Estimated by a model fitted to DFT

| formula | space group | case | method | result |
|---|---|---|---|---|
| 4H-SiC | - | interstitially diffusing Ta in the +4 charge state | ML-estimated r2SCAN | kinetic barrier to long-range diffusion 1.87 eV |
| TiO2 | - | interstitial F atoms carrying total charge +1, anatase | estimated HSE06 | migration barrier 2 eV |
| litharge-type SnO | - | +2 state of interstitially diffusing S | ML-predicted r2SCAN | kinetic barrier to long-range diffusion 1.13 eV |
| HfO2 | P21/c | diffusing In interstitials [+1], monoclinic | surrogate r2SCAN | long-range migration barrier 2.18 eV |
| ZrSiO4 | I41/amd | Sn in interstitial configuration, q = +4, zircon-type | ML-estimated HSE06 | migration barrier 1.25 eV |
| CdTe | F-43m | +1 state of the Br interstitial, zinc-blende | surrogate HSE06 | migration barrier 0.69 eV |
| GeO2 | - | Cr(i) with charge 0, rutile | ML-r2SCAN | activation energy for migration 0.85 eV |
| GaAs | F-43m | Ta migration by the interstitial mechanism, zinc-blende, charge +3 | ML-estimated HSE06 | energy barrier for diffusion (excluding formation) 1.66 eV |
| Sc2O3 | - | interstitial Zr atom with charge +4, bixbyite | ML-estimated r2SCAN | migration barrier 2.22 eV |
| C | Fd-3m | interstitial Sb diffusion, diamond-cubic, charge +1 | ML-r2SCAN | hopping barrier for long-range diffusion 5.57 eV |
| Al2O3 | C2/m | Re_Al + V_Al complex carrying total charge +1, θ-phase | ML-predicted r2SCAN | migration energy 3.13 eV |
| YOF | - | Pd on interstitial sites in the +2 charge state, rhombohedral | surrogate r2SCAN | migration barrier 2.01 eV |